Surrogate-model predictions

Compound	Method	Remark	Interface separation energy [J/m2]
orthorhombic Ba₂In₂O₅(100) on top of cubic GaSb(100)	ML-predicted r2SCAN+rVV10	-	3.17
fcc Cu(111) on top of hexagonal Nb₄AlC₃(0001)	ML-predicted r2SCAN+rVV10	-	4.07
tetragonal CuMnAs(001) on top of B1 KF(100)	ML-predicted r2SCAN+rVV10	this method failed a lab check: work of separation	0.46
NaCl-type TbAs(100) on top of orthorhombic YGe₃(001)	ML-predicted r2SCAN+rVV10	-	1.14